Machine-learning estimates

- C24H28N4O14 (#1): ML-r2SCAN+rVV10 conduction-band effective mass 8 m₀
- Mg3Cu2Ni3P2O13 (C2): ML-r2SCAN+U conduction-band effective mass 14 m₀
- Hg3LiNa2O12Sb3 (#63): ML-r²SCAN conduction-band effective mass 0.3 m₀
- AgSe2Y (#113): ML-r²SCAN conduction-band effective mass 0.4 m₀
- K2ZrP2S6 (P-3): ML-r2SCAN+rVV10 conduction-band effective mass 2.0 m₀
- AcAtClH4La (#3): ML-r2SCAN+rVV10 conduction-band effective mass 1.8 m₀
- Ag2HfSe6V2 (#2): ML-r²SCAN conduction-band effective mass 3 m₀
- CsRb2Pa3Br18 (P63/mmc): ML-r2SCAN+rVV10 conduction-band effective mass 28 m₀
- Cs2NpSnTe4 (P2/m): ML-r2SCAN+rVV10 conduction-band effective mass 6 m₀
- H6N4O10Pd2 (#15): ML-r2SCAN+rVV10 conduction-band effective mass 4 m₀
- Li2Se2O7 (P21/c): ML-r²SCAN conduction-band effective mass 0.7 m₀
- ErNaSe2 (#166): ML-r²SCAN conduction-band effective mass 0.5 m₀
- Tl3CrBr6 (P21/c): ML-r2SCAN+U conduction-band effective mass 2.4 m₀
- Ge9H11MnN9O2 (C2/c): ML-r2SCAN+rVV10 conduction-band effective mass 0.5 m₀
- Ba2O6PuTi (#225): ML-r²SCAN conduction-band effective mass 7 m₀
- AsKLu2S7Sr (#62): ML-r2SCAN+rVV10 conduction-band effective mass 0.5 m₀
- CdCoF6Tl2 (#166): ML-r2SCAN+U conduction-band effective mass 0.6 m₀
- Ba3Sn2S7 (P21/c): ML-r²SCAN conduction-band effective mass 0.9 m₀
- AgO8V3 (#11): ML-r²SCAN conduction-band effective mass 2.6 m₀
- BaK2NpS4 (#10): ML-r2SCAN+rVV10 conduction-band effective mass 7 m₀
- As2BaCa (#187): ML-r2SCAN+rVV10 conduction-band effective mass 0.26 m₀
- O17H16I2N2 (P21): ML-r2SCAN+rVV10 conduction-band effective mass 1.3 m₀
- Cl2H4LaO4Sc (#6): ML-r2SCAN+rVV10 conduction-band effective mass 9 m₀
- B10Ba4BrF2NaO18 (#14): ML-r²SCAN conduction-band effective mass 0.6 m₀